Surrogate-model predictions

{"formula": "zinc-blende GaAs", "case": "Co_i migration, neutral charge state", "xc": "estimated HSE06", "migration barrier [eV]": 0.32}
{"formula": "orthorhombic YF3", "case": "La_i migration, 3+ charge state", "xc": "ML-estimated r2SCAN", "migration barrier [eV]": 1.98}
{"formula": "ZnTe", "sg": "F-43m", "case": "Si migration by the vacancy mechanism, zinc-blende, on Zn's site, paired with a vacancy of Zn, charge -2", "xc": "ML-estimated HSE06", "migration barrier [eV]": 1.77}
{"formula": "tetragonal SnO", "case": "Ta_i migration, 2+ charge state", "xc": "estimated r2SCAN", "migration barrier [eV]": 1.18}
{"formula": "tetragonal SrTiO3", "case": "As–vacancy pair moving on the O sublattice, 1+ charge state", "xc": "ML-estimated HSE06", "migration barrier [eV]": 1.35}
{"formula": "bixbyite Sc2O3", "case": "As_i migration, 5+ charge state", "xc": "estimated HSE06", "migration barrier [eV]": 2.17}
{"formula": "Al2O3", "sg": "R-3c", "case": "Mo migration by the interstitial mechanism, corundum, charge 0", "xc": "surrogate r2SCAN", "migration barrier [eV]": 2.54}
{"formula": "zinc-blende BAs", "case": "Ge_i migration, 4+ charge state", "xc": "ML-r2SCAN", "migration barrier [eV]": 2.72}
{"formula": "diamond-cubic Ge", "case": "Au_i migration, 1+ charge state", "xc": "surrogate r2SCAN", "migration barrier [eV]": 0.18}
{"formula": "monoclinic HfO2", "case": "N–vacancy pair moving on the O sublattice, 3+ charge state", "xc": "estimated HSE06", "migration barrier [eV]": 2.11}
{"formula": "SiC", "sg": "F-43m", "case": "Mg migration by the interstitial mechanism, 3C, charge +2", "xc": "estimated r2SCAN", "migration barrier [eV]": 2.54}
{"formula": "rock-salt MgO", "case": "Nb_i migration, 2+ charge state", "xc": "ML-r2SCAN", "migration barrier [eV]": 1.43}
{"formula": "TiSi2", "sg": "Fddd", "case": "Mn migration by the vacancy mechanism, C54, on Si's site, paired with a vacancy of Si", "xc": "estimated r2SCAN", "migration barrier [eV]": 1.16}
{"formula": "rock-salt TiN", "case": "Ta–vacancy pair moving on the N sublattice", "xc": "ML-r2SCAN", "migration barrier [eV]": 3.82}
{"formula": "orthorhombic Si2N2O", "case": "Mo_i migration, 1+ charge state", "xc": "ML-estimated HSE06", "migration barrier [eV]": 0.54}
{"formula": "monoclinic ZrO2", "case": "Te_i migration, 2+ charge state", "xc": "estimated r2SCAN", "migration barrier [eV]": 2.38}
{"formula": "Si3N4", "sg": "P63/m", "case": "In migration by the interstitial mechanism, β-phase, charge +3", "xc": "ML-predicted r2SCAN", "migration barrier [eV]": 0.17}
{"formula": "bulk 2H-MoS2", "case": "Te_i migration, neutral charge state", "xc": "estimated r2SCAN", "migration barrier [eV]": 0.9}
{"formula": "diamond-cubic Si", "case": "Mg_i migration, neutral charge state", "xc": "ML-r2SCAN", "migration barrier [eV]": 1.22}
{"formula": "ZrSiO4", "sg": "I41/amd", "case": "Sb migration by the interstitial mechanism, zircon-type, charge -1", "xc": "ML-estimated HSE06", "migration barrier [eV]": 0.57}
{"formula": "β-Ga2O3", "case": "Sc_i migration, 3+ charge state", "xc": "ML-r2SCAN", "migration barrier [eV]": 0.85}
{"formula": "ZnS", "sg": "F-43m", "case": "Re migration by the interstitial mechanism, zinc-blende, charge +3", "xc": "ML-estimated r2SCAN", "migration barrier [eV]": 1.29}
{"formula": "AlAs", "sg": "F-43m", "case": "Sn migration by the interstitial mechanism, zinc-blende, charge +1", "xc": "surrogate r2SCAN", "migration barrier [eV]": 1.29}
{"formula": "fluorite-type CaF2", "case": "Si_i migration, 2+ charge state", "xc": "ML-HSE06", "migration barrier [eV]": 1.45}
{"formula": "rutile TiO2", "case": "Ta_i migration, 5+ charge state", "xc": "surrogate r2SCAN", "migration barrier [eV]": 1.29}
{"formula": "wurtzite GaN", "case": "I_i migration, 1+ charge state", "xc": "surrogate r2SCAN", "migration barrier [eV]": 1.13}
{"formula": "bulk 2H-WSe2", "case": "Lu_i migration, 3+ charge state", "xc": "estimated r2SCAN", "migration barrier [eV]": 1.63}
{"formula": "rhombohedral YOF", "case": "Lu_i migration, 3+ charge state", "xc": "surrogate r2SCAN", "migration barrier [eV]": 2.16}
{"formula": "Y3Al5O12", "sg": "Ia-3d", "case": "Sb migration by the interstitial mechanism, garnet, charge +5", "xc": "ML-predicted r2SCAN", "migration barrier [eV]": 1.9}
{"formula": "bixbyite Y2O3", "case": "P_i migration, 1- charge state", "xc": "estimated HSE06", "migration barrier [eV]": 1.43}
{"formula": "fcc Ag", "case": "Au–vacancy pair moving on the Ag sublattice", "xc": "estimated r2SCAN", "migration barrier [eV]": 0.82}
{"formula": "zinc-blende ZnSe", "case": "C_i migration, 2+ charge state", "xc": "ML-estimated r2SCAN", "migration barrier [eV]": 0.88}